Machine-learning estimates, not calculations

{"compound": "P63mc Ru7B3(0001) on P6/mmm Li3N(11-20)", "method": "ML-predicted r2SCAN+rVV10", "remark": "this method failed a lab check: work of separation", "interfacial work of separation [J/m²]": 3.35}